Surrogate-model predictions

With ML-predicted HSE06, we obtain for F on O's site next to Nb on Hf's site in monoclinic HfO2 [P21/c] a binding energy for all-neutral constituents of 1.45 eV.
Calculations on magnesium substituting for silicon next to a Zn_C substitution in 4H-SiC with ML-predicted HSE06 (remark: shallow levels aren't counted) yield a E(0/-1) − E_VBM of 1.31 eV.
Calculations on a H atom at an interstitial site beside an As_Ga substitution in InGaZnO4 [P2/m] (an ordered alloy) with ML-predicted HSE06 yield a binding energy in the neutral charge state of 0.5 eV.
With ML-HSE06, we obtain for a chlorine atom occupying an oxygen site next to interstitial nitrogen in rutile (TiO2) (remark: shallow levels aren't counted) a ε(+3/+2) above the valence band maximum of 1.37 eV.
Calculations on Fe at a Ga site paired with P at a Ga site in wurtzite GaN with ML-estimated HSE06 yield a neutral binding energy of 1.25 eV.
With surrogate HSE06, we obtain for an As_B substitution next to a carbon interstitial in bulk hexagonal BN (remark: shallow levels aren't counted) a 0/-1 ionization level above the VBM of 4.21 eV.
Calculations on a complex of one Li atom in an interstitial position and a single O vacancy at nearest-neighbour separation in α-Al2O3 with surrogate HSE06 (remark: shallow levels aren't counted) yield a E(+1/0) − E_VBM of 6.48 eV.
With ML-HSE06, we obtain for a complex of Zn replacing a Si atom and a N atom at an interstitial site in diamond cubic Si [Fd-3m] (remark: shallow levels aren't counted) a 0/-1 level, VBM-referenced of 0.48 eV.
With ML-HSE06, we obtain for one O atom in an interstitial position as a nearest neighbour of Se substituting for O in bixbyite In2O3 [Ia-3] an association energy for Se_O(0) + O_i(-2) → Se_O–O_i(-2) of 0.41 eV.
Calculations on Hf on the Mg sublattice paired with Cr at an interstitial site at nearest-neighbour distance in rock-salt MgO with estimated HSE06 yield a complex binding energy, Hf_Mg(+1) + Cr_i(0) → Hf_Mg–Cr_i(+1) of 0.86 eV.
Calculations on an extra, interstitial Cr atom next to an extra, interstitial N atom in β-Si3N4 with estimated HSE06 yield a pair binding energy for a Fermi level at mid-gap of 2.8 eV.
With ML-predicted HSE06, we obtain for the Cu_Zn-Hf_Zn pair in wurtzite ZnO a charge-conserving binding energy for Cu_Zn(0) + Hf_Zn(+2) → Cu_Zn–Hf_Zn(+2) of 0.14 eV.
With ML-estimated r2SCAN, we obtain for P atom at an interstitial site in charge state -1 in Ga2O3 [C2/m] (β-phase) an energy barrier for diffusion (excluding formation) of 1.09 eV.
With surrogate HSE06, we obtain for the +1 state of Sb_Cd bound to a nearest-neighbour Cd vacancy in zinc-blende CdTe an activation energy for migration of 1.63 eV.
Calculations on the Sb_La-W_Al complex in rhombohedral LaAlO3 [R-3c] with ML-HSE06 yield an energy gain upon Sb_La(-1) + W_Al(0) → Sb_La–W_Al(-1) of 1.03 eV.
With ML-estimated HSE06, we obtain for the Li_i-Li_i pair in bulk 2H-WSe2 (remark: shallow levels aren't counted) a +2/0 thermodynamic level (from VBM) of 1.43 eV.
Calculations on Ge interstitial, q = +2 in bixbyite Y2O3 with ML-HSE06 yield a hopping barrier for long-range diffusion of 1.68 eV.
With surrogate HSE06, we obtain for Li on Ga's site next to Si on In's site in CuAu-I ordered InGaAs2 (an ordered alloy) a charge-conserving binding energy for Li_Ga(-1) + Si_In(+1) → Li_Ga–Si_In(0) of 0.5 eV.
Calculations on the first-neighbour pair formed by an empty Hf lattice site and the Te_O substitutional defect in hafnon, HfSiO4 with ML-HSE06 yield a binding energy (positive if they attract) (Te_O(+2) + v_Hf(+1) → Te_O–v_Hf(+3)) of 7.1 eV.
Calculations on the F_i defect directly beside an extra Mn atom between lattice sites in zinc-blende SiGe [F-43m] (an ordered alloy) with surrogate HSE06 yield a fixed-charge binding energy for F_i(-1) + Mn_i(+1) → F_i–Mn_i(0) of 0.78 eV.
With estimated HSE06, we obtain for the 1NN complex of Ba substituting for Si with the Si vacancy in alpha-quartz SiO2 (remark: shallow levels aren't counted) an energy of the +1/0 transition above the valence band top of 1.28 eV.
Calculations on S on O's site next to a vacancy of O in monoclinic ZrO2 with estimated HSE06 yield a reaction energy gain for S_O(+2) + v_O(+2) → S_O–v_O(+4) of 0.34 eV.
With surrogate HSE06, we obtain for the Nb_In-Sc_In complex in zinc-blende InP (remark: shallow levels aren't counted) a transition level above valence band (+2/+1) of 0.75 eV.
With estimated HSE06, we obtain for an Al_B substitution next to an As interstitial in cubic BAs [F-43m] a neutral-state association energy of 0.24 eV.